Q: What does ML-r2SCAN+rVV10 give for the interface between Pt₃Sn(111) and Ta-terminated Ta₂B(001) (remark: this method failed a lab check)?
A: The work of separation is 4.91 J/m².

Task: estimate the ML-r2SCAN+rVV10 result for the interface between Ta(110) and TeO₂(101) (remark: this method failed a lab check).
Answer: work of separation 4.77 J/m²

Q: What does ML-r2SCAN+rVV10 give for the interface between Mo(110) and TaSi₂(0001) (remark: this method failed a lab check)?
A: The work of separation is 5.16 J/m².

Q: What does ML-r2SCAN+rVV10 give for Pt(001) on Al-ended Ta2AlC(0001) (211 MAX structure) (remark: this method failed a lab check)?
A: The work of separation is 5.41 J/m².

Q: What does ML-r2SCAN+rVV10 give for the interface between V(110) and Ti-terminated Ti₂SC(0001) (remark: this method failed a lab check)?
A: The work of separation is 4.44 J/m².

Q: What does ML-r2SCAN+rVV10 give for the interface between Re(0001) and LiGaO₂(010) (remark: this method failed a lab check)?
A: The work of separation is 1.71 J/m².

Task: estimate the ML-r2SCAN+rVV10 result for Sb(0001) on TiN(110) (rock salt structure) (remark: this method failed a lab check).
Answer: work of separation 1.30 J/m²

Task: estimate the ML-r2SCAN+rVV10 result for the interface between Pt(111) and TaN-terminated ε-TaN-structured TaN(112̄1) (remark: this method failed a lab check).
Answer: work of separation 3.92 J/m²

Q: What does ML-r2SCAN+rVV10 give for the interface between Os(0001) and MgGa₂O₄(001) (remark: this method failed a lab check)?
A: The work of separation is 1.08 J/m².

Q: What does ML-r2SCAN+rVV10 give for the interface between Al(001) and TiC(110) (remark: this method failed a lab check)?
A: The work of separation is 3.88 J/m².

Task: estimate the ML-r2SCAN+rVV10 result for the interface between Pt(111) and Al-terminated Ti₂AlC(0001) (remark: this method failed a lab check).
Answer: work of separation 4.85 J/m²

Q: What does ML-r2SCAN+rVV10 give for Au(111) on Ti-ended Ti5Si3(10−11) (Mn5Si3 structure) (remark: this method failed a lab check)?
A: The work of separation is 3.35 J/m².